Machine-learning estimates for known or invented materials.

1. KZnAgGeO4 (C2, monoclinic): ML-r²SCAN ion-clamped dielectric constant 3.46
2. Y8Sc7MoO24 (P-1, triclinic): ML-r²SCAN hole effective mass 19.0 m_0